Formula; Symmetry; Theory; abs. cross section per particle volume (small sphere in water, 400–700 nm) [μm²/μm³]
Hg4FeBi; C2/c; ML-r2SCAN; 11